Rough figures, taken from calculations and perturbed at random

{"compound": "bcc W", "system": "vacancy-assisted Ti on W sites (with V_W)", "method": "approximate r2SCAN", "migration energy (in all three dimensions) [eV]": 1.66}
{"compound": "rutile TiO2", "system": "+3 state of Ga_int", "method": "approximate r2SCAN", "long-range migration barrier (along [0 0 1]) [eV]": 0.15}
{"compound": "rhombohedral LaAlO3", "system": "+2 state of Ca on interstitial sites", "method": "approximate HSE06", "activation energy for migration (along [1 2 -1]) [eV]": 1.92}
{"compound": "WSe2", "space_group": "P63/mmc", "system": "-1 state of Br on interstitial sites, bulk 2H", "method": "approximate HSE06", "remark": "r2SCAN's barrier changed by -0.36 eV from the smaller supercell to the larger, so it may not be converged in the cell's size", "migration barrier (within the (0 0 1) plane) [eV]": 1.19}
{"compound": "ZrO2", "space_group": "P21/c", "system": "Cl migration by the vacancy mechanism, monoclinic, on O's site, paired with a vacancy of O, charge +3", "method": "approximate r2SCAN", "energy barrier for diffusion (excluding formation) (within the (1 0 0) plane) [eV]": 1.51}
{"compound": "Ge", "space_group": "Fd-3m", "system": "Co migration by the interstitial mechanism, diamond-cubic, charge +1, unpaired electrons: 2", "method": "approximate HSE06", "remark": "The search reached its limit of time before it had tried every likely hop, so a lower path is likelier than usual", "rate-limiting migration barrier (in all three dimensions) [eV]": 0.24}
{"compound": "TiC", "space_group": "Fm-3m", "system": "vacancy-assisted Zr on Ti sites (with V_Ti), rock-salt", "method": "approximate r2SCAN", "remark": "The C atoms round a vacancy of Ti can bond to each other in many ways, of which a search meets only some", "kinetic barrier to long-range diffusion (in all three dimensions) [eV]": 6.15}
{"compound": "Ni", "system": "Ni-site Zn with an adjacent Ni vacancy, fcc", "method": "approximate r2SCAN", "activation energy for migration (in all three dimensions) [eV]": 1.64}
{"compound": "BN", "space_group": "P63/mmc", "system": "O migration by the interstitial mechanism, hexagonal, charge 0", "method": "approximate HSE06", "diffusion barrier (within the (0 0 1) plane) [eV]": 0.85}
{"compound": "HfO2", "system": "Y_Hf-V_Hf pair in charge state -5, monoclinic", "method": "approximate HSE06", "remark": "The guest and the vacancy have formal charges of one sign, so they may repel, and be kept together only by the definition", "long-range migration barrier (along [0 0 1]) [eV]": 2.64}
{"compound": "NiSi", "space_group": "Pnma", "system": "mobile interstitial O, orthorhombic", "method": "approximate r2SCAN", "hopping barrier for long-range diffusion (along [0 1 0]) [eV]": 0.2}
{"compound": "ZnS", "space_group": "F-43m", "system": "Ga migration by the vacancy mechanism, zinc-blende, on Zn's site, paired with a vacancy of Zn, charge -1", "method": "approximate r2SCAN", "rate-limiting migration barrier (in all three dimensions) [eV]": 1.5}
{"compound": "GeO2", "space_group": "P42/mnm", "system": "interstitial gallium diffusion, rutile, charge +3", "method": "approximate HSE06", "migration enthalpy (along [0 0 1]) [eV]": 0.12}
{"compound": "bixbyite Y2O3", "system": "Sn_int in charge state +4", "method": "approximate r2SCAN", "migration barrier (in all three dimensions) [eV]": 1.61}
{"compound": "zinc-blende GaP", "system": "Ga-site Sc with an adjacent Ga vacancy in charge state -3", "method": "approximate r2SCAN", "migration energy (in all three dimensions) [eV]": 2.58}
{"compound": "rutile SnO2", "system": "Fe interstitial in charge state +3, unpaired electrons: 5", "method": "approximate r2SCAN", "migration barrier (along [0 0 1]) [eV]": 0.48}
{"compound": "MgO", "system": "Cl_O bound to a nearest-neighbour O vacancy, q = +3, rock-salt", "method": "approximate HSE06", "migration barrier (in all three dimensions) [eV]": 2.21}
{"compound": "fcc Rh", "system": "Al_Rh-V_Rh pair", "method": "approximate r2SCAN", "rate-limiting migration barrier (in all three dimensions) [eV]": 1.65}
{"compound": "Al2O3", "space_group": "R-3c", "system": "Ag_int [+1], corundum", "method": "approximate HSE06", "kinetic barrier to long-range diffusion (within the (0 0 1) plane) [eV]": 1.33}
{"compound": "indium gallium zinc oxide InGaZnO₄", "space_group": "P2/m, #10", "system": "interstitial vanadium diffusion, ordered crystalline, q = +2, unpaired electrons: 3", "method": "approximate HSE06", "remark": "In r2SCAN a form with the displaced host atom further from the guest, or the host further rearranged, lies up to 0.3 eV below the lowest compact form; At the lowest form or the saddle a carrier is only weakly bound, and spreads over much of the supercell", "migration energy barrier along the [0 1 0] direction [eV]": 1.2}
{"compound": "β-Ga2O3", "system": "Zr on the Ga site paired with a Ga vacancy, q = -2", "method": "approximate HSE06", "remark": "r2SCAN's barrier changed by -0.36 eV from the smaller supercell to the larger, so it may not be converged in the cell's size", "activation energy for migration (along [0 1 0]) [eV]": 2.18}
{"compound": "hcp Ru", "system": "diffusing B interstitials", "method": "approximate r2SCAN", "migration barrier (along [0 0 1]) [eV]": 1.69}
{"compound": "ZnTe", "space_group": "F-43m", "system": "interstitial As carrying total charge +1, zinc-blende", "method": "approximate HSE06", "migration barrier (in all three dimensions) [eV]": 0.91}
{"compound": "GaSb", "system": "Hf(i) carrying total charge +1, zinc-blende, unpaired electrons: 3", "method": "approximate r2SCAN", "remark": "If the spin changes on the way, to 1 unpaired electrons, the barrier in r2SCAN could be as low as 1.19 eV", "migration enthalpy (in all three dimensions) [eV]": 1.14}
{"compound": "bixbyite Sc2O3", "system": "Zn atom at an interstitial site in the 0 charge state", "method": "approximate HSE06", "hopping barrier for long-range diffusion (in all three dimensions) [eV]": 1.24}